Properties predicted by machine learning for real and hypothetical materials (not first-principles results)

## CdS0.625Se0.375/ZnSe0.375Te0.625 on ZnTe(001)
ML-HSE06 + spin-orbit coupling results
remark: this method failed a lab check
valence-band offset (CdS0.625Se0.375 minus ZnSe0.375Te0.625): -0.86 eV

## Zn0.5Cd0.5Se/GaAs on GaAs0.375P0.625(001)
ML-HSE06 + spin-orbit coupling results
remark: this method failed a lab check
valence-band offset (Zn0.5Cd0.5Se minus GaAs): -0.75 eV

## Al0.0625Ga0.9375P–AlAs heterointerface, coherently strained to (001)-oriented GaAs
ML-HSE06 + spin-orbit coupling results
remark: this method failed a lab check
valence-band offset (Al0.0625Ga0.9375P minus AlAs): 0.26 eV

## Si0.09375Ge0.875Sn0.03125–Si0.625Ge0.375 heterointerface, coherently strained to (110)-oriented MgS
ML-HSE06 + spin-orbit coupling results
remark: this method failed a lab check
valence-band offset (Si0.09375Ge0.875Sn0.03125 minus Si0.625Ge0.375): 0.44 eV

## AlAs/ZnS0.875Te0.125 on GaAs(001)
ML-HSE06 + spin-orbit coupling results
remark: this method failed a lab check
valence-band offset (AlAs minus ZnS0.875Te0.125): 0.45 eV

## Si0.375Ge0.59375Sn0.03125/Si0.3125Ge0.6875 on GaAs(110)
ML-HSE06 + spin-orbit coupling results
remark: this method failed a lab check
valence-band offset (Si0.375Ge0.59375Sn0.03125 minus Si0.3125Ge0.6875): -0.02 eV

## Al0.625Ga0.375As0.8125P0.1875/InP on GaAs0.8125Sb0.1875(001)
ML-HSE06 + spin-orbit coupling results
remark: this method failed a lab check
valence-band offset (Al0.625Ga0.375As0.8125P0.1875 minus InP): 0.03 eV

## In0.5Al0.5As0.5625P0.4375–In0.5Al0.5As heterointerface, coherently strained to (001)-oriented InP
ML-HSE06 + spin-orbit coupling results
remark: this method failed a lab check
valence-band offset (In0.5Al0.5As0.5625P0.4375 minus In0.5Al0.5As): -0.11 eV

## AlAs0.3125P0.6875/AlAs on GaP(001)
ML-HSE06 + spin-orbit coupling results
remark: this method failed a lab check
valence-band offset (AlAs0.3125P0.6875 minus AlAs): -0.44 eV

## Al0.9375Ga0.0625As0.75P0.25–Al0.875Ga0.125As heterointerface, coherently strained to (001)-oriented AlAs0.9375P0.0625
ML-HSE06 + spin-orbit coupling results
remark: this method failed a lab check
valence-band offset (Al0.9375Ga0.0625As0.75P0.25 minus Al0.875Ga0.125As): -0.13 eV

## Al0.5Ga0.5As0.25Sb0.75–AlAs heterointerface, coherently strained to (001)-oriented AlAs0.125Sb0.875
ML-HSE06 + spin-orbit coupling results
remark: this method failed a lab check
valence-band offset (Al0.5Ga0.5As0.25Sb0.75 minus AlAs): 0.54 eV

## In0.3125Al0.6875N–Al0.25Ga0.75N heterointerface, coherently strained to (0001)-oriented Al0.1875Ga0.8125N
ML-HSE06 + spin-orbit coupling results
remark: this method failed a lab check
valence-band offset (In0.3125Al0.6875N minus Al0.25Ga0.75N): 0.18 eV

## In0.25Ga0.75As0.8125P0.1875–Si0.625Ge0.3125Sn0.0625 heterointerface, coherently strained to (001)-oriented Ge
ML-HSE06 + spin-orbit coupling results
remark: this method failed a lab check
valence-band offset (In0.25Ga0.75As0.8125P0.1875 minus Si0.625Ge0.3125Sn0.0625): -0.18 eV

## In0.3125Ga0.6875As/In0.1875Al0.25Ga0.5625Sb on InP(110)
ML-HSE06 + spin-orbit coupling results
remark: this method failed a lab check
valence-band offset (In0.3125Ga0.6875As minus In0.1875Al0.25Ga0.5625Sb): -0.80 eV

## AlAs0.125Sb0.875/In0.5625Al0.125Ga0.3125As0.5Sb0.5 on GaSb(001)
ML-HSE06 + spin-orbit coupling results
remark: this method failed a lab check
valence-band offset (AlAs0.125Sb0.875 minus In0.5625Al0.125Ga0.3125As0.5Sb0.5): -0.18 eV

## InAs/AlAs0.25Sb0.75 on In0.4375Ga0.5625As(001)
ML-HSE06 + spin-orbit coupling results
remark: this method failed a lab check
valence-band offset (InAs minus AlAs0.25Sb0.75): -0.13 eV

## AlP–GaAs0.375P0.625 heterointerface, coherently strained to (110)-oriented Al0.3125Ga0.6875P
ML-HSE06 + spin-orbit coupling results
remark: this method failed a lab check
valence-band offset (AlP minus GaAs0.375P0.625): -0.93 eV

## AlAs0.0625N0.9375–In0.1875Ga0.8125As0.625Sb0.375 heterointerface, coherently strained to (001)-oriented AlAs0.625Sb0.375
ML-HSE06 + spin-orbit coupling results
remark: this method failed a lab check
valence-band offset (AlAs0.0625N0.9375 minus In0.1875Ga0.8125As0.625Sb0.375): -1.61 eV

## In0.1875Al0.3125Ga0.5N–Al0.875Ga0.125N heterointerface, coherently strained to (0001)-oriented GaN
ML-HSE06 + spin-orbit coupling results
remark: this method failed a lab check
valence-band offset (In0.1875Al0.3125Ga0.5N minus Al0.875Ga0.125N): 0.47 eV

## In0.5Ga0.5As–Hg0.5Zn0.25Cd0.25S0.1875Se0.8125 heterointerface, coherently strained to (001)-oriented InP
ML-HSE06 + spin-orbit coupling results
remark: this method failed a lab check
valence-band offset (In0.5Ga0.5As minus Hg0.5Zn0.25Cd0.25S0.1875Se0.8125): 0.45 eV

## Hg0.125Zn0.4375Cd0.4375S0.4375Te0.5625–ZnTe heterointerface, coherently strained to (001)-oriented GaSb
ML-HSE06 + spin-orbit coupling results
remark: this method failed a lab check
valence-band offset (Hg0.125Zn0.4375Cd0.4375S0.4375Te0.5625 minus ZnTe): -0.28 eV

## GaAs0.0625P0.9375–Al0.1875Ga0.8125As heterointerface, coherently strained to (001)-oriented GaAs
ML-HSE06 + spin-orbit coupling results
remark: this method failed a lab check
valence-band offset (GaAs0.0625P0.9375 minus Al0.1875Ga0.8125As): -0.15 eV

## Zn0.625Cd0.375S0.8125Se0.1875/In0.3125Ga0.6875P on GaAs(110)
ML-HSE06 + spin-orbit coupling results
remark: this method failed a lab check
valence-band offset (Zn0.625Cd0.375S0.8125Se0.1875 minus In0.3125Ga0.6875P): -0.90 eV

## Al0.375Ga0.625As0.8125P0.1875–In0.375Al0.625Sb heterointerface, coherently strained to (110)-oriented AlAs
ML-HSE06 + spin-orbit coupling results
remark: this method failed a lab check
valence-band offset (Al0.375Ga0.625As0.8125P0.1875 minus In0.375Al0.625Sb): -1.29 eV